Source of all values: a machine-learned model estimating the named method's output, not calculations or measurements. Some random noise has been added.

When vanadium incorporated on the Si sublattice adjacent to a Pt interstitial in zinc-blende Si0.5Ge0.5 (F-43m, ordered alloy) is treated with estimated HSE06, the binding energy (neutral defects, positive if bound) is 2.0 eV.
Question: For In on Si's site next to Sn on Si's site in zinc-blende SiGe (F-43m, an ordered alloy), what is the complex binding energy for neutral pair from neutral constituents (positive if bound) in estimated HSE06? Answer: 0.24 eV.
For the TiN(001)/ζ-Fe2N-type Mo2C(111) stack with 7.5e14 silicon atoms per square centimetre between the layers (remark: this method has passed no lab check, and failed one on pairs that react), estimated r2SCAN+rVV10 gives the impurity-modified work of separation as 1.5 J/m^2.
The energy of segregation (dopant at the optimal interface site minus dopant in the semiconductor) obtained with estimated r2SCAN for a single arsenic atom replacing Si at an interface site in the ZrNi3/Si(100) stack (remark: an idealized interface) is -0.8 eV.
In the estimated HSE06 description of the Niᵢ–Hf_Ge complex in α-quartz germanium dioxide, the complex binding energy for neutral pair from neutral constituents (positive means attraction) is 1.2 eV.
For the complex binding energy for neutral defects (> 0 is attractive) of Ga on Si's site next to Mg on Si's site in zinc-blende SiGe (F-43m, an ordered alloy), estimated HSE06 yields about 0.3 eV.
The value we adopt for the estimated r2SCAN+rVV10 interfacial work of separation (both surfaces relaxed, impurity retained by the one that binds it more strongly) of the interface between Pd(111) and delafossite-type PtCoO2(01-12) containing 8.7 atoms/nm² of sulfur (remark: this method has passed no lab check, and failed one on pairs that react) is 1.3 J/m^2.
Property: work of separation (relaxed separated slabs minus the joined interface, per unit area, with the impurity on its preferred side); system: Pd(001) on Pd-ended delafossite-type PdCoO2(0001) with 8.5e14 nitrogen atoms per square centimetre between them (remark: not checked against measurements); estimated r2SCAN value: about 2.1 J/m^2.
In the estimated r2SCAN description of the Ag(111)/B-ended aluminium diboride-type TiB2(0001) boundary decorated with 10.8 titanium atoms per square nanometre (remark: not checked against measurements), the relaxed separation work is 2.9 J/m^2.
Turning to the Nb(110)/anti-rutile-type Ti2N(111) junction incorporating 9.3e14 nitrogen atoms per square centimetre (remark: this method has passed no lab check, and failed one on pairs that react), the estimated r2SCAN+rVV10 film-substrate work of separation (including relaxation, with the impurity remaining on the surface where it is more stable) amounts to about 3.2 J/m^2.
The entry for the first-neighbour pair formed by hydrogen at a site normally held by S and an added lithium atom on top of the layer in ML MoS2 records the estimated HSE06 neutral-pair binding energy as 2.0 eV.
